Rough figures, taken from calculations and perturbed at random

crystal; space group; case; theory; remark; result
ordered Hf0.5Zr0.5O2; No. 7; O vacancy next to a La substitutional on Zr, alloy with ordered site occupancy; approximate HSE06; -; (+2/+1) level relative to the valence band maximum 1 eV
m-HfO2; -; Ta substitutional on Hf next to a Lu substitutional on Hf; approximate HSE06; -; (0/−1) level relative to the valence band maximum 4.81 eV
monoclinic Ga2O3; -; Zn substitutional on Ga next to a C substitutional on O; approximate HSE06; -; (0/−1) level relative to the valence band maximum 2.84 eV
4H-SiC; No. 186; N substitutional on C next to a Cl substitutional on C; approximate HSE06; -; (+2/+1) level relative to the valence band maximum 2.21 eV
m-ZrO2; -; Sc substitutional on Zr next to a Ge substitutional on Zr; approximate HSE06; the host may rearrange around Ge_Zr–Sc_Zr(+1); (+1/0) level relative to the valence band maximum 0.05 eV
wurtzite AlN; -; Ti substitutional on Al next to a Si substitutional on Al; approximate HSE06; -; (+1/0) level relative to the valence band maximum 4.31 eV
c-BN; -; N vacancy next to a Be substitutional on B; approximate HSE06; -; (+2/+1) level relative to the valence band maximum 1.31 eV